Machine-learning estimates, not calculations

ML-predicted HSE06 run on SiC, Mn substituting Si and migrating via a Si vacancy in the 0 charge state, 4H finished: diffusion barrier = 4.96 eV
ML-predicted HSE06 run on wurtzite AlN (P63mc), extra K atom between lattice sites immediately neighbouring one Co atom in an interstitial position (remark: shallow levels aren't counted) finished: transition level for +3/+2 relative to the VBM = 1.09 eV
estimated HSE06 run on sapphire (Al2O3), P-on-Al substitution next to the I_O substitutional defect finished: charge-conserving binding energy for I_O(+1) + P_Al(-2) → I_O–P_Al(-1) = 2.4 eV
surrogate r2SCAN run on GaSb, interstitial Si atoms [+2], zinc-blende finished: migration barrier = 0.87 eV
ML-estimated HSE06 run on polar orthorhombic HfO2 (Pca21), substitutional tungsten on the hafnium sublattice paired with a missing oxygen atom finished: binding energy evaluated at mid-gap = 0.13 eV
estimated HSE06 run on α-quartz SiO2, nearest-neighbor pair of Y at a Si site and Li replacing a Si atom finished: binding energy (positive if they attract) (Fermi level at the conduction band's bottom) = -1.75 eV
ML-estimated HSE06 run on anatase TiO2 (I41/amd), nearest-neighbor pair of Si at an O site and Be replacing a Ti atom finished: pair binding energy for a Fermi level at mid-gap = 3.39 eV
surrogate HSE06 run on wurtzite GaN, complex of Mg in place of one Ga atom and an Y_Ga substitution finished: binding energy for Mg_Ga(-1) + Y_Ga(0) → Mg_Ga–Y_Ga(-1) = 0.01 eV
estimated HSE06 run on rutile GeO2 (P42/mnm), 1NN complex of the Y-on-Ge substitution with As substituting for Ge finished: association energy for As_Ge(+1) + Y_Ge(-1) → As_Ge–Y_Ge(0) = 0.64 eV
surrogate HSE06 run on monoclinic ZrO2 (P21/c), interstitial H as a nearest neighbour of a single Na atom replacing Zr finished: binding energy of the pair in charge state +1 = 0.94 eV
surrogate HSE06 run on periclase (MgO), complex of a P_O substitution and an extra, interstitial Cu atom (remark: shallow levels aren't counted) finished: +3/+2 thermodynamic level (from VBM) = 1.12 eV
ML-predicted r2SCAN run on CdTe (F-43m), vacancy-mediated S diffusion, zinc-blende, on Te's site, paired with a vacancy of Te, charge +2 finished: diffusion barrier = 1.15 eV